Q: What does ML-r²SCAN give for cubic SrLaAlGeO6 [F-43m]?
A: The me* is 0.42 m0.

Q: What does ML-r2SCAN with HSE06's shift give for amorphous Al57Mo20Zn13B10 oxide (remark: a learned potential made the glass; this method failed a lab check)?
A: The estimated band gap energy by the Tauc method is 4.04 eV.

Task: estimate the ML-r2SCAN+rVV10 result for BaCaBi [F-43m].
Answer: K0 26.6 GPa

Task: estimate the ML-r²SCAN result for Hf3Mn on an amorphous HfO2 substrate (remark: a learned potential made the glass).
Answer: rigid work of separation 3.79 J/m2

Task: estimate the ML model of a dielectric-dependent hybrid+SOC result for the KTaO3/Sr0.5Ba0.5TiO3 heterojunction (substrate: BiSc0.5In0.5O3(001)) (remark: this method failed a lab check).
Answer: valence band discontinuity ΔEv (positive if higher in KTaO3) -0.30 eV

Task: estimate the ML-r2SCAN+rVV10 with HSE06 band edges result for the MgGa2O4(001)–CuZn(110) interface.
Answer: ΦBn 1.69 eV

Task: estimate the ML-r2SCAN, quasi-harmonic to first order result for Ca2Ag3AsO6 [C2/m].
Answer: r²SCAN orientation-averaged coefficient of linear thermal expansion at room temperature 8.1 ppm/°C

Task: estimate the ML-r²SCAN result for tetragonal La2Ti4Cd2Ge5Sb5W [P4/n].
Answer: Drude plasma frequency 2.39 eV

Task: estimate the ML-r2SCAN+U result for triclinic Mn2Al2Ga2S5O5 [P-1].
Answer: effective mass (holes) 1.96 m0

Q: What does ML-r²SCAN give for hexagonal La2DyF9 [P6_3/m]?
A: The shear modulus G is 42.0 GPa.

Q: What does ML-r2SCAN0 give for ScF3 [Pnma]?
A: The formation energy is -3.92 eV per atom.

Q: What does ML-r2SCAN+rVV10 give for Co3SnGe2 [P6/mmm]?
A: The formation energy is -0.04 eV per atom.

Task: estimate the ML-r²SCAN result for infinite-layer nickelate GdNiO2.
Answer: shear modulus G 78 GPa

Q: What does ML-r²SCAN give for monoclinic KInO [C2/m]?
A: The ε_elec from r2SCAN is 5.03.

Q: What does ML-r²SCAN give for triclinic MgAl2SiO6 [P-1]?
A: The formation energy is -3.14 eV per atom.

Task: estimate the ML-r2SCAN+rVV10 result for Ca(111) on BeO(10−10) (wurtzite structure) (remark: this method failed a lab check).
Answer: work of separation 0.68 J/m2